Calculated results with some random noise added

We ran approximate HSE06 on the 1NN complex of Sr occupying one Hf site with Sc substituting for Hf in ferroelectric orthorhombic HfO2 (remark: the host may rearrange around Sc_Hf–Sr_Hf(+1)) and found that its ε(+1/0) above the valence band maximum is 0.61 eV.